Formula	Space group	Functional	Remark	Result
CaIn2S4	Cmcm	ML-r2SCAN+rVV10	-	effective mass of electrons 0.30 m₀
trigonal CaTi₂CN₂	P3̄m1	ML-DFT-HSE06	-	estimated VBM–CBM gap 0.00 eV
junction between InₓAl₁₋ₓP (x = 0.25) and GaAs on GaAs₀.₉₃₇₅P₀.₀₆₂₅(001)	-	ML-HSE06 + spin-orbit coupling	this method failed a lab check	CBO (GaAs relative to In₀.₂₅Al₀.₇₅P) 0.10 eV
monoclinic Pt₃BBi	C2/m	ML-DFT-r2SCAN	-	bulk modulus B 134 GPa